Surrogate-model predictions for real and hypothetical materials (not first-principles results):

Task: estimate the ML-r²SCAN with HSE06 band edges result for Pd$_{3}$P on gallium arsenide (110) (remark: this method failed a lab check).
Answer: electron barrier 0.7 eV